Machine-learning estimates, not calculations

When the Mo–Mg complex (Mo_Hf–Mg_Hf) in zircon-type HfO4Si is calculated with estimated hybrid DFT (HSE06) (remark: shallow levels aren't counted), the (-3/-4) charge transition level below the CBM is 0.19 eV.